aluminum trifluoride (AlF3) [#62]
functional: ML-r²SCAN
hole mass: 7.0 m_e

Rb2Pt(IO3)6 [#5]
functional: ML-r²SCAN
hole mass: 10.8 m_e

Ca28UBi7Te14I9Cl [#2]
functional: ML-r2SCAN+rVV10
hole mass: 9.2 m_e

KTl3Cu4O4 [#5]
functional: ML-r2SCAN+U, without spin-orbit coupling, averaged at 300 K, over all directions
mean hole mass: 1.91 mₑ

CaNb2F12 [#5]
functional: ML-r2SCAN+rVV10
hole mass: 28.1 m_e

C18H12In2O2Pt [#14]
functional: ML-r2SCAN+rVV10
hole mass: 4.0 m_e

SrCu(AsO4)(OH) [P212121]
functional: ML-r²SCAN
hole mass: 6.5 m_e

C13H9BrO4 [P21]
functional: ML-r2SCAN+rVV10
hole mass: 7.6 m_e

CaInO(AsO4) [#14]
functional: ML-r2SCAN+U
hole mass: 4.3 m_e

Li2CaMnTe4 [#82], carriers: holes
functional: ML-HSE06 with spin-orbit coupling where it matters, averaged at 300 K, over all directions
mean hole mass in HSE06: 1.00 mₑ

Cu3SiO6 [#12]
functional: ML-r²SCAN
hole mass: 3.5 m_e

BaCaH2Cl2 [#99]
functional: ML-r²SCAN
hole mass: 1.97 m_e